Properties predicted by machine learning for materials that may not exist:

| compound | functional | remark | density [g/cm³] |
|---|---|---|---|
| Fe0.64Sr0.19B0.09Co0.08 metallic glass | ML-DFT (r2SCAN) | a learned potential made the glass | 5.73 |
| a-Ta0.69Nb0.22Ba0.09Ox | ML-r2SCAN+rVV10 | a learned potential made the glass | 6.63 |
| amorphous Co54B37C9 | ML-DFT (r2SCAN) | a learned potential made the glass | 7.44 |
| a-As0.47Se0.32Sb0.21 | ML-r2SCAN+rVV10 | a learned potential made the glass | 5.03 |
| a-Al0.61Zr0.29Sc0.1Ox | ML-r2SCAN+rVV10 | a learned potential made the glass | 4.03 |
| a-Sb0.82Te0.11P0.07 | ML-r2SCAN+rVV10 | a learned potential made the glass | 5.94 |
| a-Te0.66Ge0.22In0.12 | ML-r2SCAN+rVV10 | a learned potential made the glass | 5.58 |
| a-Te0.84Nb0.16Ox | ML-r2SCAN+rVV10 | a learned potential made the glass | 5.43 |
| a-Se0.64Ge0.22Si0.14 | ML-r2SCAN+rVV10 | a learned potential made the glass | 3.86 |
| a-Al0.48Mg0.36In0.16Ox | ML-r2SCAN+rVV10 | a learned potential made the glass | 3.78 |
| amorphous K44Fe41Na8B7 oxide | ML-r2SCAN+rVV10 | a learned potential made the glass | 3.43 |
| amorphous La11Te61S28 | ML-r2SCAN+rVV10 | a learned potential made the glass | 5.15 |